{"compound": "RuNi2Ta", "space_group": "#139", "system": "neutral nickel vacancy (VNi), Ni-rich", "method": "ML-r2SCAN meta-GGA", "E_f [eV]": 2.06}
{"compound": "(011) SnRb2P2 surface", "space_group": "#72", "method": "ML-r2SCAN+rVV10", "γ_surf [J/m²]": 0.34}
{"compound": "BiGa16As15", "space_group": "#156", "system": "neutral arsenic vacancy (VAs), As-rich", "method": "ML-r2SCAN meta-GGA", "E_f [eV]": 3.08}
{"compound": "HfV3Mn4", "space_group": "P4/mmm", "method": "ML-r2SCAN meta-GGA", "shear modulus μ [GPa]": 64}
{"compound": "Ir", "space_group": "Fm-3m", "system": "dilute Mo solute", "method": "ML-r2SCAN meta-GGA", "solution energy relative to the elemental solute [eV]": -1.18}
{"compound": "AgInSeTe", "space_group": "Cc", "system": "In vacancy", "method": "ML-HSE06 hybrid DFT", "remark": "further charges may be stable", "acceptor ionization energy (0/-1) [eV]": 0.25}
{"compound": "non-crystalline GaGeSe (atomic ratio Ga:Ge:Se = 11:45:44)", "method": "ML-HSE06 hybrid DFT", "remark": "a learned potential made the glass", "predicted electronic band gap ignoring tail states [eV]": 1.76}
{"compound": "AlBO3", "space_group": "R-3c", "system": "(10-14) surface, from the bulk band edges", "method": "ML-r2SCAN meta-GGA", "VBM depth below vacuum [eV]": 8.39}
{"compound": "(001) PtPd2Ca2 surface", "space_group": "#71", "method": "ML-RPBE", "RPBE adsorption energy of OH [eV]": -1.24}
{"compound": "Ti2N(110)–Au(111) interface", "method": "ML-r2SCAN+rVV10", "remark": "this method failed a lab check", "reversible work per unit area to separate the interface into two free surfaces [J/m²]": 3.36}
{"compound": "Cd3Zn3Se4Cl2F2", "space_group": "#2", "method": "ML-r2SCAN meta-GGA", "remark": "without LO-TO splitting", "highest phonon wavenumber at q = 0 (without LO–TO splitting) [cm^-1]": 372}
{"compound": "RbIn4Sb3Te2", "space_group": "P-4m2", "system": "(100) surface", "method": "ML-r2SCAN meta-GGA", "γ_surf [J/m²]": 0.34}